# Machine-learning estimates (not calculations)

According to ML-r2SCAN meta-GGA, CoNi2Zn (Fm-3m) has a B_0 of 188 GPa.